ML-r2SCAN predicts that Bi7Sb (No. 8) (remark: without LO-TO splitting) has a top optical phonon of 128 cm-1. ML-r2SCAN gives a (011)-oriented Mn3ZnO surface (No. 63) a work function of 3.96 eV. ML-r2SCAN+rVV10 with HSE06 band edges predicts that the Zn(0001)–BaWO4(101) interface has an electron barrier of 2.54 eV. ML-r2SCAN+rVV10 predicts that C18H26CsN4O8Te2 (No. 2) has an energy of formation of -0.36 eV/atom. ML-r2SCAN on a learned potential's paths gives migration of the B interstitial in Zr5Al2B8 (No. 164) (path: the easiest) a migration barrier of 1.27 eV. ML-r2SCAN+rVV10 predicts that Au(001) on LaInO3(001) (orthorhombic perovskite structure) (remark: this method failed a lab check) has a work of separation of 1.08 J/m². ML-r2SCAN+U predicts that BiAuF6 (R-3) (remark: without LO-TO splitting) has a top optical phonon of 530 cm-1. ML-r2SCAN+D3 predicts that glassy Ge15Sb27Se58 (remark: a learned potential made the glass) has a formation energy of -0.17 eV/atom. ML-r2SCAN gives CsCr3Se3 (P63/m) a hole mass of 8.2 m_e. ML-r2SCAN predicts that Sc in Cu at 750 K has a free energy of segregation to grain boundaries of -0.79 eV. ML-r2SCAN+rVV10 gives monolayer InSe on TaC(100) a unrelaxed work of separation of 0.57 J/m². ML-r2SCAN gives a (11-2)-oriented ScTa2MoSe6 surface (No. 174) a work function of 4.56 eV.